Machine-learning estimates, not calculations

ML-predicted HSE06 predicts that a vacancy on the O sublattice neighboring an I substitutional on O in monoclinic ZrO$_2$ (remark: shallow levels aren't counted) has a (0/+1) level relative to the valence band maximum of 4.65 eV. ML-estimated HSE06 gives an O interstitial neighboring a Ni interstitial in 4H-SiC (#186) (remark: shallow levels aren't counted) a (0/+1) level relative to the valence band maximum of 1.07 eV. ML-estimated HSE06 predicts that interstitial Ga neighboring a Se substitutional on N in wurtzite GaN (remark: shallow levels aren't counted) has a (+1/+2) level relative to the valence band maximum of 3.06 eV. ML-predicted HSE06 predicts that interstitial H next to interstitial Li in beta-Ga2O3 (C2/m) (remark: shallow levels aren't counted) has a (0/+2) level's depth below the conduction band minimum of 0.12 eV. surrogate HSE06 predicts that a Li substitutional on Hf neighboring an Al substitutional on Zr in ordered Hf$_{0.5}$Zr$_{0.5}$O$_2$ (#7) (ordered arrangement of the alloy atoms) (remark: shallow levels aren't counted) has a (−1/0) level relative to the valence band maximum of 1.35 eV. ML-predicted HSE06 gives a vacancy on the Hf sublattice neighboring a Ba substitutional on Hf in m-HfO$_2$ a pairing energy (> 0 is attractive) for neutral defects of 2.66 eV. ML-predicted HSE06 predicts that a Si substitutional on La neighboring a Mn substitutional on La in hexagonal La$_2$O$_3$ (#164) (remark: shallow levels aren't counted) has a (0/+1) level's depth below the conduction band minimum of 2.84 eV. surrogate HSE06 predicts that W$_{i}$ diffusion in θ-Al$_2$O$_3$ (q=0) has a migration barrier of 1.02 eV. ML-predicted HSE06 gives a Si substitutional on In neighboring a Na substitutional on In in c-In$_2$O$_3$ a pairing energy (> 0 is attractive) for Na$_{In}$′′ + Si$_{In}^{•}$ → (Na$_{In}$-Si$_{In}$)′ of 1.17 eV. estimated r2SCAN gives Ta migration by the vacancy mechanism in Si (Fd-3m) (diamond-cubic, on Si's site, paired with a vacancy of Si, charge -1) a migration barrier of 2.15 eV. estimated HSE06 predicts that a Mg substitutional on Ga neighboring a Ga-on-As antisite defect in zinc-blende GaAs (#216) (remark: shallow levels aren't counted) has a (0/+1) level relative to the valence band maximum of 0.13 eV. surrogate HSE06 predicts that a Sr substitutional on Zn neighboring a Nb substitutional on Zn in B4 ZnO has a pairing energy (> 0 is attractive) for neutral defects of 0.06 eV. ML-HSE06 gives an Y substitutional on Ga neighboring a La substitutional on Ga in CuAu-I ordered In$_{0.5}$Ga$_{0.5}$As (#115) (ordered arrangement of the alloy atoms) a pairing energy (> 0 is attractive) for neutral defects of -0.1 eV. estimated HSE06 gives a La substitutional on Al neighboring a Ge substitutional on Al in wurtzite AlN a pairing energy (> 0 is attractive) for n-type limit, E$_F$ = E$_c$ of 0.45 eV. estimated HSE06 predicts that a Na interstitial neighboring an As substitutional on Si in alpha-quartz SiO$_2$ (remark: shallow levels aren't counted) has a (−2/0) level's depth below the conduction band minimum of 0.59 eV. ML-HSE06 predicts that a C interstitial neighboring a Si substitutional on Ge in α-quartz GeO$_2$ (remark: shallow levels aren't counted) has a (0/+1) level relative to the valence band maximum of 3.42 eV.